Output of a DFT surrogate for materials that may not exist

With ML-DFT (r2SCAN), we obtain for Ta4Ru5Ge (P4/mmm) a cohesive energy per atom with spin-orbit coupling (SOC) of 6.79 eV/atom. Calculations on La₃Mg₈Ni₂Ir₄ (R3m, #160) with ML-DFT (r2SCAN) yield a cohesive energy per atom with spin-orbit coupling (SOC) of 3.93 eV/atom. Calculations on Y2Ru3Ga (R-3m) with ML-DFT (r2SCAN) yield a cohesive energy per atom with spin-orbit coupling (SOC) of 5.29 eV/atom. Calculations on Y₄Ni₃Bi₈ (P4̄m2, #115) with ML-r2SCAN+rVV10 yield a cohesive energy per atom with spin-orbit coupling (SOC) of 3.82 eV/atom. Calculations on ThTa₂O₇ (Imma, #74) with ML-DFT (r2SCAN) yield a cohesive energy per atom with spin-orbit coupling (SOC) of 7.41 eV/atom. With ML-DFT (r2SCAN), we obtain for K₂Rb₂BaMg₂Sn₂Au₂ (I4̄, #82) a cohesive energy per atom with spin-orbit coupling (SOC) of 2.33 eV/atom. Calculations on Rh₈Ni (I4/mmm, #139) with ML-DFT (r2SCAN) yield a cohesive energy per atom with spin-orbit coupling (SOC) of 5.16 eV/atom. Calculations on LiCr₂NbO₆ (R3̄, #148) with ML-DFT (r2SCAN) yield a cohesive energy per atom with spin-orbit coupling (SOC) of 5.79 eV/atom. Calculations on SrMgCu2Si2 (P-3m1) with ML-DFT (r2SCAN) yield a cohesive energy per atom with spin-orbit coupling (SOC) of 3.72 eV/atom. With ML-r2SCAN+rVV10, we obtain for HfI4 (C2/c) a cohesive energy per atom with spin-orbit coupling (SOC) of 3.22 eV/atom. With ML-DFT (r2SCAN), we obtain for Nb6MoCo (Amm2) a cohesive energy per atom with spin-orbit coupling (SOC) of 6.06 eV/atom. Calculations on TlSrAuSe₂ (P2/c, #13) with ML-r2SCAN+rVV10 yield a cohesive energy per atom with spin-orbit coupling (SOC) of 3.58 eV/atom. Calculations on Au₄Ge₅P₃ (P1, #1) with ML-DFT (r2SCAN) yield a cohesive energy per atom with spin-orbit coupling (SOC) of 3.65 eV/atom. With ML-DFT (r2SCAN), we obtain for GdCrOSe₂ (C2/m, #12) a cohesive energy per atom with spin-orbit coupling (SOC) of 5.12 eV/atom. Calculations on CoAlS₃ (Pnma, #62) with ML-r2SCAN+rVV10 yield a cohesive energy per atom with spin-orbit coupling (SOC) of 4.39 eV/atom. With ML-DFT (r2SCAN), we obtain for ZrNb₂Zn₂Cr₂B₃ (I4/mmm, #139) a cohesive energy per atom with spin-orbit coupling (SOC) of 5.10 eV/atom.